Estimates for ideal, clean interfaces

We ran ML-estimated r2SCAN+rVV10 on Pbcn FeAl3Si2(110) on P63/mmc Co(10-10) and found that its work of separation is 3.7 J m⁻².
When P-3m1 PdTe2(0001)/Pm-3n W(111) is calculated with ML-estimated r2SCAN+rVV10, the work of separation is 3.4 J m⁻².